These calculated values have been blurred a little, so none is exact

Calculations on Sc on Hf's site next to Sn on Hf's site in monoclinic HfO2 with approximate HSE06 yield a neutral complex dissociation energy of -0.19 eV.
With approximate HSE06, we obtain for the nearest-neighbour configuration of Cd at a site normally held by Ga and B on the Ga sublattice in wurtzite GaN [P63mc] an energy released by the reaction B_Ga(0) + Cd_Ga(0) → B_Ga–Cd_Ga(0) of -0.14 eV.
Calculations on carbon in place of one boron atom paired with an O_N substitution in zinc-blende BN with approximate HSE06 yield a binding energy for C_B(-1) + O_N(0) → C_B–O_N(-1) of 2.71 eV.
Calculations on C on Al's site next to Y on Al's site in α-Al2O3 with approximate HSE06 yield a binding energy (positive if they attract) (C_Al(-1) + Y_Al(0) → C_Al–Y_Al(-1)) of 0.97 eV.